Surrogate-model predictions

KLaS₂(101̄4) (R3̄m) covered by SnF₃(110) (Fm3̄m) | estimated r²SCAN+rVV10 | interfacial work of separation: 0.5 J/m^2
Y₅Si₃(0001) (P6₃/mcm) covered by Ti₂GaC(0001) (P6₃/mmc) | estimated r²SCAN+rVV10 | interfacial work of separation: 3.1 J/m^2
P63/mmc Zr(10-11) on Pm-3m MgAg(100) | estimated r²SCAN+rVV10 | interfacial work of separation: 2.6 J/m^2
Cr₅B₃(001) (I4/mcm) covered by Nb(100) (Im3̄m) | estimated r²SCAN+rVV10 | interfacial work of separation: 5 J/m^2
zircon-type ZrSiO₄(100)/Cu₃Au(111) interface | estimated r²SCAN+rVV10 (remark: this method failed a lab check: a work of adhesion's change between two substrates) | interfacial work of separation: 0.8 J/m^2
CaAgAs(101̄0) (P6̄2m) covered by PdSi(011) (Pnma) | estimated r²SCAN+rVV10 (remark: this method failed a lab check: work of separation) | interfacial work of separation: 1.8 J/m^2
CoSi₂(110) (Fm3̄m) covered by YGa₂(0001) (P6/mmm) | estimated r²SCAN+rVV10 | interfacial work of separation: 3.1 J/m^2
CaMg₂As₂(101̄1) (P3̄m1) covered by KTbS₂(101̄4) (R3̄m) | estimated r²SCAN+rVV10 | interfacial work of separation: 0.7 J/m^2
Er₂O₂Se(0001) (P3̄m1) covered by RbLaO₂(101̄4) (R3̄m) | estimated r²SCAN+rVV10 | interfacial work of separation: 0.8 J/m^2
Im-3m Li(110) on P63mc MgTe(10-10) | estimated r²SCAN+rVV10 (remark: this method failed a lab check: work of separation) | interfacial work of separation: 0.8 J/m^2
SrAg₅(112̄1) (P6/mmm) covered by YPt₂(110) (Fd3̄m) | estimated r²SCAN+rVV10 | interfacial work of separation: 2.4 J/m^2
TiAl(110) (P4/mmm) covered by TaN(112̄0) (P6̄2m) | estimated r²SCAN+rVV10 | interfacial work of separation: 3.6 J/m^2